| crystal | method | remark | Schottky barrier to the conduction band [eV] |
|---|---|---|---|
| Ni3B–6H-SiC(0001) interface | ML-r2SCAN with HSE06 band edges | this method failed a lab check | 1.16 |
| VSb2–AlP(001) interface | ML-r2SCAN with HSE06 band edges | this method failed a lab check | 0.78 |